Estimated by a model fitted to DFT

{"compound": "Pm-3m YAg(111) on P63/mcm Y5Ge3(0001)", "method": "ML-predicted r2SCAN+rVV10", "work of separation (WoS) [J m-2]": 2.42}
{"compound": "Fm-3m Fe3Al(111) on F-43m InP(111)A", "method": "ML-predicted r2SCAN+rVV10", "remark": "this method failed a lab check: work of separation", "work of separation (WoS) [J m-2]": 2.22}
{"compound": "Fm3̄m KBr(100)/Pm3̄m BaZrO₃(110) junction", "method": "ML-predicted r2SCAN+rVV10", "work of separation (WoS) [J m-2]": 0.42}
{"compound": "Cmcm Nb₂B₃(010)/F4̄3m GaN(100) junction", "method": "ML-predicted r2SCAN+rVV10", "remark": "this method failed a lab check: work of separation", "work of separation (WoS) [J m-2]": 5.15}